trigonal CaMg2N2(0001)/rhombohedral RbHoO2(0001), lattice match 2
functional: ML-r2SCAN+rVV10
remark: this method failed a lab check
work of separation: 0.15 J/m²

La2NCl3(010) in Ibam, #72, from the bulk band edges
functional: ML-r2SCAN+rVV10
ionization potential: 6.45 eV

rhombohedral RbTmO2(10-14) with a fcc Al(100) overlayer
functional: ML-r2SCAN+rVV10 with HSE06 band edges
remark: this method failed a lab check; 4f levels left out
electron barrier: 1.58 eV

Ra2Zr2Ge4Se5O9 in R-3c
functional: ML-r²SCAN
mean electron effective mass: 0.86 electron masses

sodium manganese tantalum oxide Na32Mn7TaO32 in P1, #1
functional: ML-r2SCAN+U
remark: without LO-TO splitting
highest zone-center phonon frequency: 744 cm⁻¹

Zr2As3Se in P4/nmm, Se migration by the vacancy mechanism, charge: -2, path: the easiest
functional: ML-r2SCAN+rVV10 on a learned potential's paths
migration barrier: 1.49 eV

ScCrIn2Se6 in P3
functional: ML-r²SCAN
remark: without LO-TO splitting
highest zone-center phonon frequency: 272 cm⁻¹

half-Heusler TaRuSb, substitutional O impurity at the Sb site
functional: ML-HSE
remark: further charges may be stable
transition level above valence band (0/-1): 0.58 eV